Output of a DFT surrogate (not first-principles results)

Calculations on WTa3 [P-6m2] with ML-DFT (r2SCAN) yield a mean linear thermal expansion at 300 K of 5.7 ppm/K.
Calculations on trigonal Sr6La3P4N2 [P-3m1] with ML-r2SCAN, quasi-harmonic to first order yield a mean linear thermal expansion at 300 K by r2SCAN of 12.9 10⁻⁶/K.
Calculations on BiInO2 [Imma] with ML-DFT (r2SCAN) yield a mean linear thermal expansion at 300 K of 8.4 ppm/K.
With ML-r2SCAN, quasi-harmonic to first order, we obtain for hexagonal Pt3In [P6_3/mmc] a mean linear thermal expansion at 300 K by r2SCAN of 10.8 10⁻⁶/K.
With ML-DFT (r2SCAN), we obtain for La2Ti4O11 [P63/m] a mean linear thermal expansion at 300 K of 7.6 ppm/K.
Calculations on Ra3V2O8 [Pmmn] with ML-r2SCAN+rVV10, quasi-harmonic to first order yield a mean linear thermal expansion at 300 K by r2SCAN of 13.9 10⁻⁶/K.
With ML-DFT (r2SCAN), we obtain for orthorhombic SmScGe4Se3S6 [Pna2_1] a mean linear thermal expansion at 300 K of 11.9 ppm/K.
Calculations on orthorhombic Mn2AlB2 [Cmmm] with ML-DFT (r2SCAN) yield a mean linear thermal expansion at 300 K of 11.3 ppm/K.
With ML-r2SCAN+rVV10, quasi-harmonic to first order, we obtain for monoclinic Ti6C5 [C2/m] a mean linear thermal expansion at 300 K by r2SCAN of 5.6 10⁻⁶/K.
With ML-r2SCAN, quasi-harmonic to first order, we obtain for cubic ordered BeMo2.5W1.5Ir3Pt2 [Fm-3m] a mean linear thermal expansion at 300 K by r2SCAN of 6.6 10⁻⁶/K.
Calculations on Ca3LaTe4 [Pm-3m] with ML-r2SCAN+rVV10, quasi-harmonic to first order yield a mean linear thermal expansion at 300 K by r2SCAN of 13.4 10⁻⁶/K.
Calculations on PuReB2 [R-3] with ML-r2SCAN, quasi-harmonic to first order yield a mean linear thermal expansion at 300 K by r2SCAN of 6.1 10⁻⁶/K.
Calculations on Ca8In3 [P-1] with ML-r2SCAN+rVV10 yield a mean linear thermal expansion at 300 K of 16.7 ppm/K.
Calculations on cubic HfC [Fm-3m] with ML-DFT (r2SCAN) yield a mean linear thermal expansion at 300 K of 5.4 ppm/K.
With ML-r2SCAN, quasi-harmonic to first order, we obtain for orthorhombic Li3Sc9Ga4Pt3 [Cmcm] a mean linear thermal expansion at 300 K by r2SCAN of 12.8 10⁻⁶/K.
Calculations on trigonal BaBi7O [P-3m1] with ML-r2SCAN, quasi-harmonic to first order yield a mean linear thermal expansion at 300 K by r2SCAN of 14.9 10⁻⁶/K.
With ML-DFT (r2SCAN), we obtain for triclinic Ba2V2O7 [P-1] a mean linear thermal expansion at 300 K of 13.0 ppm/K.
With ML-DFT (r2SCAN), we obtain for Ga7BN8 [Cm] a mean linear thermal expansion at 300 K of 4.4 ppm/K.
Calculations on Ca3Tb3Ni4Pd4Pt8 [Immm] with ML-r2SCAN, quasi-harmonic to first order yield a mean linear thermal expansion at 300 K by r2SCAN of 11.3 10⁻⁶/K.
With ML-DFT (r2SCAN), we obtain for monoclinic La3PtSi3 [C2/m] a mean linear thermal expansion at 300 K of 10.5 ppm/K.
Calculations on tetragonal BaRuRhP2 [I-4m2] with ML-r2SCAN, quasi-harmonic to first order yield a mean linear thermal expansion at 300 K by r2SCAN of 10.1 10⁻⁶/K.
With ML-DFT (r2SCAN), we obtain for Y2GeAs [R-3m] a mean linear thermal expansion at 300 K of 10.2 ppm/K.
Calculations on tetragonal Na2Ti2CrPO8 [I-4] with ML-DFT (r2SCAN) yield a mean linear thermal expansion at 300 K of 7.5 ppm/K.
Calculations on Ca4Si9Hg2N16 [P-1] with ML-DFT (r2SCAN) yield a mean linear thermal expansion at 300 K of 4.9 ppm/K.